# Values estimated by a neural network for materials that may not exist

We ran an ML model of a dielectric-dependent hybrid + spin-orbit coupling on the junction between SrSnxTi1−xO3 (x = 0.5) and KTaO3, (001) orientation, at the in-plane lattice constant of KTaO3 (remark: this method failed a lab check) and found that its conduction band offset (KTaO3 relative to SrSn0.5Ti0.5O3) is -1.32 eV.